formula	space group	system	theory	remark	E(0/-1) - E$_{VBM}$ [eV]
CaSi$_{4}$Ag$_{8}$Pb$_{3}$Se$_{16}$	I4$_{1}$/amd	$\mathrm{V_{Ag}}$	ML-HSE06	further charges may be stable	0.03
Rb3GeAsSe7	P-1	P on Se's site	ML-r2SCAN+rVV10 with HSE06 band edges	further charges may be stable	1.25
HgBeSe$_{2}$	Pna2$_{1}$	$\mathrm{Co_{Be}}$	ML-r2SCAN with HSE06 band edges	further charges may be stable	1.94
Cu4Re6Te3S8	R-3c	S vacancy	ML-r2SCAN+rVV10 with HSE06 band edges	further charges may be stable	1.34
Zn$_{3}$MgSe$_{4}$	I$\bar{4}$2m	$\mathrm{Zn_{Se}}$	ML-DD-RSH-CAM	further charges may be stable	3.04
Cu$_{2}$MgSiSe$_{4}$	Pmn2$_{1}$	$\mathrm{V_{Cu}}$	ML-DD-RSH-CAM	further charges may be stable	0.13
Al$_{2}$NbO$_{5}$	P2$_{1}$/c	$\mathrm{F_{O}}$	ML-HSE06	further charges may be stable	1.96
TlBi4AsS8	Pbca	Mo on As's site	ML-r2SCAN+rVV10 with HSE06 band edges	further charges may be stable	1.38